# Values estimated by a neural network

According to ML-r2SCAN+rVV10, monoclinic NpO2(AsO3) [P21/c] has a formation enthalpy of -2.36 eV per atom. At the ML-r2SCAN meta-GGA level, the Ba–P antisite pair in tetragonal BaFeAgP [P4/nmm] (charge: 0) shows a swap energy ΔE_swap for two nearby atoms of 5.05 eV. According to ML-r2SCAN meta-GGA, orthorhombic ZnSb2O6 [Cmcm] (remark: without LO-TO splitting) has an ω_max(Γ) of 811 cm⁻¹. At the ML-r2SCAN meta-GGA level, tetragonal HgBeS2 [I-42d] shows an effective mass (holes) of 0.89 m_e. According to ML-r2SCAN+U, KBe2CrF8 [P3] has an estimated bandgap of 3.98 eV. At the ML-r2SCAN+rVV10 level, rhombohedral RbTmO2(0001)/cubic TbNiSb(110) (remark: this method failed a lab check) shows a work of separation per unit area of 0.31 J m⁻². According to ML-HSE06 hybrid DFT, a missing oxygen atom in monoclinic TmY15O24 [C2] (remark: further charges may be stable; 4f levels left out) has a (0/1+) defect level above the top of the valence band of 4.16 eV. According to ML-r2SCAN meta-GGA, GaBi6SbTe3O19 [P21/c] (at 300 K) has a κL (isotopically pure) of 1.41 W/mK. At the ML-r2SCAN+U level, orthorhombic BaRa4La8Cu6Ge2O25 [Cmmm] shows a G of 55 GPa. At the ML-r2SCAN meta-GGA level, Pt3Sb/amorphous HfSiO4, with 2 interfacial O atoms per nm² (remark: a learned potential made the glass; this method failed a lab check) shows an EWF of 5.57 eV. At the ML-r2SCAN meta-GGA level, tetragonal Ba2Ag2S2ClF [P4/nmm] (remark: without LO-TO splitting) shows an ω_max(Γ) of 289 cm⁻¹. According to ML-r2SCAN meta-GGA, CoMoYSi glass (atomic ratio Co:Mo:Y:Si = 70:16:10:4) (remark: a learned potential made the glass) has a density (d) of 8.21 g/cc.